Machine-learning estimates for possibly hypothetical materials (not simulated directly):

ML-r2SCAN+rVV10 with HSE06 band edges gives sodium chloride (110) grown on cubic zinc sulfide (110) a valence band step from ZnS to NaCl of -2.26 eV.